Formula & Symmetry & System & Method & Remark & Formation energy with Fermi level in mid gap [eV] \\
\hline
SnLi2S2 & P-3m1 & V_S center, at the allowed chemical potentials that minimize its formation energy & ML-r²SCAN+rVV10 with HSE06 band edges & further charges may be stable & 1.78 \\